Surrogate-model predictions

Compound; Method; Remark; Result
cubic CoSi2 (111) on a cubic TiW (111) [bcc (111)] substrate; surrogate r2SCAN+rVV10; -; separation work 4.5 J m-2
cubic DyH2 (110) on an orthorhombic CaBr2 (010) substrate; surrogate r2SCAN+rVV10; this method failed a lab check: work of separation; separation work 0.51 J m-2
cubic YSe (100) on a cubic Mg2Sn (110) substrate; surrogate r2SCAN+rVV10; this method failed a lab check: work of separation; separation work 0.74 J m-2
I4/mcm Cr5B3(001) on Fm-3m Pd(100); surrogate r2SCAN+rVV10; -; separation work 5.45 J m-2
hexagonal YCu5 (10-10) on a cubic Au (110) substrate; surrogate r2SCAN+rVV10; -; separation work 3.33 J m-2
cubic Ti3AlC (110) on a hexagonal AuSn (10-10) substrate; surrogate r2SCAN+rVV10; -; separation work 3.56 J m-2
Pm-3m TiRe(110) on Pm-3m Ni3Si(111); surrogate r2SCAN+rVV10; -; separation work 5.19 J m-2
trigonal Te (10-10) on an orthorhombic GdGaO3 (100) substrate; surrogate r2SCAN+rVV10; -; separation work 0.38 J m-2
Pm-3n Mo3Si(111) on Fm-3m Th(100); surrogate r2SCAN+rVV10; -; separation work 3.55 J m-2
Cmcm YSi(111) on Cmc21 Ag5SbS4(110); surrogate r2SCAN+rVV10; this method failed a lab check: work of separation; separation work 1.53 J m-2
Pm-3m ThRh3(100) on P4/nmm PbClF(001); surrogate r2SCAN+rVV10; this method failed a lab check: work of separation; separation work 1.16 J m-2
trigonal Se (10-10) on an orthorhombic PbCl2 (001) substrate; surrogate r2SCAN+rVV10; -; separation work 0.24 J m-2
tetragonal TbVO4 (100) on a monoclinic NdCuS2 (001) substrate; surrogate r2SCAN+rVV10; -; separation work 0.91 J m-2
hexagonal Ru (0001) on a monoclinic HfSe3 (001) substrate; surrogate r2SCAN+rVV10; this method failed a lab check: work of separation; separation work 1.71 J m-2
tetragonal RbAgO (110) on a tetragonal Bi2O2Se (112) substrate; surrogate r2SCAN+rVV10; -; separation work 0.56 J m-2
Os(0001) on RuO2(101) (rutile structure); surrogate r2SCAN+rVV10; this method has passed no lab check, and failed one on pairs that react; ideal work of separation (W_sep) 2.97 J m-2
I-42d CuBS2(101) on P42/nmc ZrO2(100); surrogate r2SCAN+rVV10; -; separation work 1.11 J m-2
rhombohedral LaCuO2 (01-12) on a tetragonal TbPO4 (110) substrate; surrogate r2SCAN+rVV10; -; separation work 0.88 J m-2
rhombohedral As (0001) on a hexagonal LaGa2 (0001) substrate; surrogate r2SCAN+rVV10; -; separation work 1.87 J m-2
Pbam Y4C5(100) on Pbam Ru5Si3(110); surrogate r2SCAN+rVV10; -; separation work 2.55 J m-2
hexagonal Zr2InN (0001) on a tetragonal Ti4O5 (101) substrate; surrogate r2SCAN+rVV10; -; separation work 3.15 J m-2
orthorhombic Mo2C (010) on a hexagonal MgB2 (10-10) substrate; surrogate r2SCAN+rVV10; -; separation work 4.57 J m-2
monoclinic SrNb2O6 (101) on an orthorhombic SrZnO2 (100) substrate; surrogate r2SCAN+rVV10; -; separation work 0.91 J m-2
Pmmn Cu3Al(021) on Im-3m Cr(110); surrogate r2SCAN+rVV10; -; separation work 3.54 J m-2
hexagonal Ru (0001) on a trigonal Ba5Ta4O15 (0001) substrate; surrogate r2SCAN+rVV10; this method failed a lab check: work of separation; separation work 0.57 J m-2
Pm-3m AuZn(110) on P-62m Pt2Ge(11-21); surrogate r2SCAN+rVV10; -; separation work 2.53 J m-2
Pt(111) on TaC(110) (rock salt structure); surrogate r2SCAN+rVV10; this method has passed no lab check, and failed one on pairs that react; ideal work of separation (W_sep) 5.29 J m-2
cubic ScNi2 (100) on a tetragonal TiAlN2 (001) [rock salt (100)] substrate; surrogate r2SCAN+rVV10; -; separation work 2.89 J m-2
cubic MgO (100) on a hexagonal CaIn2P2 (10-10) substrate; surrogate r2SCAN+rVV10; -; separation work 0.38 J m-2
rhombohedral PtTe (0001) on a cubic V3Si (100) substrate; surrogate r2SCAN+rVV10; -; separation work 2.2 J m-2
cubic LaBi (100) on a monoclinic Sc2Si2O7 (010) substrate; surrogate r2SCAN+rVV10; this method failed a lab check: work of separation; separation work 0.84 J m-2
cubic ZrB12 (100) on a cubic LaNi2 (100) substrate; surrogate r2SCAN+rVV10; -; separation work 3.95 J m-2